Estimates for ideal, clean interfaces

formula	functional	remark	W$_{sep}$ [J/m²]
Ru(0001) (P6$_3$/mmc) with a NbAu$_2$(10$\bar{1}$1) (P6/mmm) overlayer	ML-r2SCAN+rVV10	-	4.2
Im-3m Nb(110) on Fm-3m CsF(100)	ML-r2SCAN+rVV10	this method failed a lab check: work of separation	0.5
AuSn(0001) (P6$_3$/mmc) with a TaNi$_3$(001) (Pmmn) overlayer	ML-r2SCAN+rVV10	-	3
Ni(111) on HfSi2(101) (C49 structure)	ML-r2SCAN+rVV10	this method has passed no lab check, and failed one on pairs that react	4.1
CoPt(100) (P4/mmm) with a Cu$_2$SnTe$_3$(010) (Imm2) overlayer	ML-r2SCAN+rVV10	-	2.2
LaAlO$_3$(11$\bar{2}$0) (R$\bar{3}$c) with a LiO(11$\bar{2}$0) (P6$_3$/mmc) overlayer	ML-r2SCAN+rVV10	-	2.2
Bi$_2$Te$_2$S(0001) (R$\bar{3}$m) with a Ta$_2$B(101) (I4/mcm) overlayer	ML-r2SCAN+rVV10	this method failed a lab check: work of separation	1.9
YH$_2$(111) (Fm$\bar{3}$m) with a PdTe$_2$(0001) (P$\bar{3}$m1) overlayer	ML-r2SCAN+rVV10	-	1.6